compound & method & remark & formation energy E$_f$ [eV atom⁻¹] \\
\hline
amorphous Al45Si32La23 oxynitride with 32% N & ML-r2SCAN+rVV10 & a learned potential made the glass & -2.6 \\
amorphous Cu57Fe23B20 & ML-r2SCAN & a learned potential made the glass & 0.1 \\
glassy Zr$_{0.53}$Hf$_{0.3}$La$_{0.17}$O$_{1.92}$ & ML-r2SCAN+rVV10 & a learned potential made the glass & -3.7 \\
glassy Ta$_{0.76}$Bi$_{0.24}$O$_{2.26}$ & ML-r2SCAN+rVV10 & a learned potential made the glass & -2.7 \\
glassy As$_{0.68}$Sb$_{0.32}$ & ML-r2SCAN+rVV10 & a learned potential made the glass & 0.1 \\
amorphous Ta59Mg37Hf4 oxide & ML-r2SCAN+rVV10 & a learned potential made the glass & -3.1 \\
glassy Ca$_{0.38}$Al$_{0.37}$B$_{0.25}$O$_{1.31}$ & ML-r2SCAN+rVV10 & a learned potential made the glass & -3.1 \\
glassy As$_{0.36}$Se$_{0.34}$Sb$_{0.23}$Te$_{0.07}$ & ML-r2SCAN+rVV10 & a learned potential made the glass & 0.0 \\